Output of a DFT surrogate for materials that may not exist.

ML-r2SCAN run on indium iridium antimonide In₂Ir₂Sb (space group Immm, #71) finished: interband ε2 (1.5 eV) = 14
ML-r2SCAN+U and HSE06 run on TiO(OH) (space group Pnma, #62) finished: ionic permittivity = 10